Output of a DFT surrogate for materials that may not exist:

| formula | space group | method | resistivity × MFP along the best axis [×10⁻¹⁶ Ω m²] |
|---|---|---|---|
| ScCo3Sn2 | P-3m1 | ML-r2SCAN | 22.3 |
| Ca5MgSn4 | C2/m | ML-r2SCAN | 30.2 |
| tetragonal GaFe$_6$P | P4/mmm, no. 123 | ML-r2SCAN | 10.7 |
| rhombohedral Ag$_9$Ta$_2$Sc | R-3m, no. 166 | ML-r2SCAN | 13.6 |
| rhombohedral Mo$_2$CrS$_4$Se$_2$ | R3m, no. 160 | ML-r²SCAN+rVV10 | 97 |
| tetragonal CuNiPdHf | I-4m2, no. 119 | ML-r2SCAN | 10.7 |
| tetragonal ordered CuFeCoIn$_{0.5}$Al$_{0.5}$ | P-4m2, no. 115 | ML-r2SCAN | 10.2 |
| tetragonal PtTiCa | P4/nmm, no. 129 | ML-r2SCAN | 11.8 |
| Ba2Fe2Si2Mo | C2/m | ML-r2SCAN | 29.5 |
| monoclinic SrSiN | C2/m, no. 12 | ML-r²SCAN+rVV10 | 37.7 |
| Sc12Ga3Si | Pmmm | ML-r2SCAN | 23.9 |
| tetragonal Al$_6$Zn$_2$Ba | P4/mmm, no. 123 | ML-r2SCAN | 8.9 |
| tetragonal Ru$_4$Ag$_3$Zn$_8$Ti$_6$ | P4mm, no. 99 | ML-r2SCAN | 17.8 |
| monoclinic Zn$_4$Pt$_4$NiMg | Pm, no. 6 | ML-r2SCAN | 10.2 |
| Sc6Ti6ON10 | C2/m | ML-r2SCAN | 13.3 |
| Ta13Mn2Zn6Co | I212121 | ML-r2SCAN | 17.3 |